| Formula | Space group | Method | Imaginary part of the interband dielectric function at 1.5 eV |
|---|---|---|---|
| tetragonal Al2Te2Pd3Au9 | P4/nmm, tetragonal | ML-r²SCAN | 26.0 |
| cubic intermetallic Hf2ReAl | Fm-3m, cubic | ML-r²SCAN | 25.2 |
| orthorhombic intermetallic Ca3Au2Ir2 | Cmmm, orthorhombic | ML-r²SCAN | 18.6 |
| trigonal Sc3Cr3Cu21Ni5P6 | P-3, trigonal | ML-r²SCAN | 27.1 |
| tetragonal intermetallic Pd5In7 | I4mm, tetragonal | ML-r²SCAN | 23.3 |
| tetragonal intermetallic PtCa2 | I4/mmm, tetragonal | ML-r²SCAN | 25.4 |
| CrTa4Se4 | Pbam | ML-r²SCAN+rVV10 | 12.6 |
| monoclinic intermetallic Sc2CoPd8 | Pm, monoclinic | ML-r²SCAN | 27.3 |
| Au2Co | I4/mmm | ML-r²SCAN | 27.9 |
| orthorhombic barium zinc silicide (Ba2Zn2Si3) | Cmcm, orthorhombic | ML-r²SCAN | 16.4 |
| Zr20Ti3Nb2Zn15 | P-3m1 | ML-r²SCAN | 29.8 |
| hexagonal intermetallic ErHfCu8Hg2 | P-62m, hexagonal | ML-r²SCAN | 21.3 |
| orthorhombic magnesium platinum silicide (MgPt2Si) | Cmcm, orthorhombic | ML-r²SCAN | 19.4 |
| Sr2Mg3InSn4 | I-4m2 | ML-r²SCAN | 14.6 |
| tetragonal titanium silver oxide (Ti8Ag3O4) | I4/m, tetragonal | ML-r²SCAN | 26.9 |
| orthorhombic intermetallic La2YAl2 | Cmmm, orthorhombic | ML-r²SCAN | 26.7 |